Properties predicted by machine learning for possibly hypothetical materials.

Formula, Space group, Case, Functional, ΔE_f [eV]
Ba6Ag3Au, P21/m, "neutral Au vacancy, Au-rich", ML-r2SCAN meta-GGA, 1.60
Ga8As7N, F-43m, "neutral gallium monovacancy, Ga-rich conditions", ML-r2SCAN meta-GGA, 2.68
NiSiN2, Cmce, "neutral Si vacancy, Si-rich", ML-r2SCAN meta-GGA, 7.68
Al2Rh3La, P6/mmm, "neutral aluminum monovacancy, Al-rich conditions", ML-r2SCAN meta-GGA, 2.86